Approximate values from a learned model for real and hypothetical materials.

Compound; Space group; Functional; Remark; d(log moment)/d(log volume)
Cr1 Ni6 W1; P4/mmm; ML-r2SCAN meta-GGA; -; 0.93
C3H3LiMnO6; P213; ML-r2SCAN+U; -; 0.00
CrOF3; P212121; ML-r2SCAN+U; -; 0.10
Cu2 O6 Se1 V1; C2/c; ML-r2SCAN meta-GGA; -; 0.08
Ca2Co2Al2N; C2/m; ML-r2SCAN meta-GGA; -; 2.09
Ba4 Mn3 Nd1 O12; R-3m; ML-r2SCAN+U; 4f moments left out; 0.37
Co1 Sc1 Te2; Cmce; ML-r2SCAN+rVV10; -; 0.45
Al2 Co1 Pd3; P3m1; ML-r2SCAN meta-GGA; -; 0.73
Co2 Ga3 Hf3; P-62m; ML-r2SCAN meta-GGA; -; 2.80
Ba2 Ni1 S6 Sn3; C2/m; ML-r2SCAN meta-GGA; -; 0.21
BiNiO3 (bismuth nickelate); R-3; ML-r2SCAN+U; -; 0.18
Al1 O8 V4; F-43m; ML-r2SCAN meta-GGA; -; 0.29